Properties predicted by machine learning:

TlTi2TaS6 in P-31m / ML-DFT-r2SCAN / bulk modulus 33.1 GPa
P-3m1 Sc2C(01-11) on I-42d MgSiAs2(110) / ML-r2SCAN+rVV10 with HSE06 band edges (remark: this method failed a lab check) / electron barrier 0.45 eV
β-Al₀.₂₅In₀.₅Ga₁.₂₅O₃/β-Al₀.₇₅In₀.₅Ga₀.₇₅O₃, strained to β-Ga₂O₃ (010) / an ML model of a dielectric-dependent hybrid + SOC (remark: this method failed a lab check) / hole barrier from the first layer into the second 0.10 eV
Li3SbO4 in P2/c / ML-r2SCANh (remark: without LO-TO splitting) / top optical phonon 731 cm-1